Estimates for ideal, clean interfaces

| crystal | theory | work of separation [J/m²] |
|---|---|---|
| Fm-3m Ag(100) on Immm Nb3B4(001) | ML-r2SCAN+rVV10 | 2.71 |
| Zr2InN(0001) [P6_3/mmc]/Sr(10-11) [P6_3/mmc] stack | ML-r2SCAN+rVV10 | 1.78 |